Predictions of a model fitted to DFT (not first-principles results)

ML-DFT (r2SCAN) run on hexagonal Pd2Mg3 (P6_3/mmc) finished: K_0 = 84 GPa
ML-r²SCAN+rVV10 with HSE06 band edges run on trigonal Tm2O2S (0001)/cubic AlSb (111)B heterojunction (remark: 4f levels left out) finished: barrier height for holes going from the film to the substrate = -2.22 eV
ML-hybrid DFT (HSE06) run on GaAl3As4 (P-43m), Zn on Al's site (remark: further charges may be stable) finished: E(0/−1) - E_VBM = 0.05 eV
ML-DFT (r2SCAN) run on amorphous SiO2/HfO2 with an oxide layer of 75% Sc and 25% W (remark: a learned potential made the glass; this method failed a lab check; the HfO2 is largely crystalline) finished: threshold-voltage change (ΔV_TH) = -0.123 V
ML-DFT (r2SCAN) run on triclinic K4Y14Se21(001) surface (P-1) finished: vacuum work function = 1.45 eV
ML-r²SCAN+rVV10 run on cubic BiPdS(210) surface (P2_13) finished: vacuum work function = 4.71 eV
ML-DFT (r2SCAN) run on cubic KWO3(110) surface (Pm-3m) finished: surface energy γ = 1.34 J m⁻²
ML-DFT (r2SCAN) run on hexagonal Mg3Cd2O5(10-16) surface (P6_3/mmc) finished: surface energy γ = 1.19 J m⁻²
ML-DFT (r2SCAN) run on cubic TiW2Fe(110) surface (Fm-3m) finished: vacuum work function = 4.62 eV
ML-r²SCAN+rVV10 run on monoclinic Cs2ZnBr4 (cesium tetrabromozincate) (P2_1/c) finished: K_0 = 13.6 GPa
ML-DFT (r2SCAN) run on cubic Hf2ReOs (Fm-3m) finished: Drude plasma energy ħΩ_p = 6.71 eV
ML-RPBE run on hexagonal Nb4VO8(11-20) surface (P6_3/mmc) finished: CO adsorption energy (RPBE) = -1.31 eV